Estimates, from a fitted model

Columns: ML-estimated band gap energy [eV]; ML-estimated Debye temperature Θ_D [K]; ML-estimated volume per atom [Å³]
Cs2AgBi0.12Sb0.88Br6: 2.14 140 36
Sn0.43Ir0.57O2: 1.13 460 11.2
Hf0.52Ti0.48Se2: 0.32 210 23
LiWBr6: 1.16 130 29
PtC2Cl2F4: 3.19 140 18.1
Ca3P2 (tricalcium diphosphide): 1.65 360 27
Na2Be4Li4O11: 4.48 610 9.4
TeS3: 1.99 170 26
Ga4AgTe2H3O12: 3.72 330 11.9
Zn0.06Mg0.94P2: 2.06 420 22
Li2SrSnSe4: 2.25 220 25
Fe0.08Cr1.92O3: 2.73 690 9.7
Sr3SO2: 4.29 360 20
Ag2In2GeO6: 2.49 300 13.7
CsPb2I5: 2.60 96 43
Ca2SiSe2S1.6Nb0.4: 1.71 290 24
Li2ZnGe0.98Si0.02Se4: 2.10 250 23
C0.95N0.05: 1.81 960 9.0
PbTe0.43S0.57: 0.37 180 29
MnPbS3: 1.06 220 21
Cs2Zn3Te4: 2.71 150 34
Cd0.2Al0.8As0.52Te0.48: 2.00 250 26
MgCd2As2 [P-3m1]: 0.66 230 23
Ga4AlTe3: 1.40 220 27
As0.84P0.16: 0.32 240 22
SrLu2Se4: 2.32 220 26
NaCoGe2O6 [C2/c]: 2.82 490 11.4
Nb2Tl3AgSe12: 1.00 160 27
Zr2N2O0.92S0.08: 3.12 540 12.5
Ga2Ge0.98Sn0.02Se: 1.16 290 24
NaCaSb: 1.37 270 29
Li2SnI0.34Cl5.66: 3.34 200 24